Machine-learning estimates, not calculations

{"formula": "LaNi2(111) on Co2AlSi2(0001)", "xc": "ML-r²SCAN+rVV10", "interfacial work of separation [J/m^2]": 2.82}